Surrogate-model predictions

{"formula": "Si", "case": "vanadium interstitial defect next to a B substitutional", "xc": "ML-predicted HSE", "remark": "shallow levels aren't counted", "E_CBM - E(+1/0) [eV]": 0.31}
{"formula": "wurtzite GaN", "sg": "P63mc", "case": "vacancy of N next to interstitial C", "xc": "surrogate HSE", "remark": "shallow levels aren't counted", "E_CBM - E(0/-1) [eV]": 0.37}
{"formula": "zinc-blende InP", "sg": "F-43m", "case": "As on In's site next to P on In's site", "xc": "estimated HSE", "remark": "shallow levels aren't counted", "E_CBM - E(+3/+2) [eV]": 1.21}
{"formula": "hexagonal La2O3", "sg": "P-3m1, No. 164", "case": "Ni interstitial defect next to an O-on-La antisite defect (Ni_i–O_La)", "xc": "ML-predicted HSE", "remark": "shallow levels aren't counted", "E_CBM - E(-3/-5) [eV]": 0.98}